## BaSn(BO3)2 (P21)
ML-r2SCAN results
predicted band gap Eg: 4.2 eV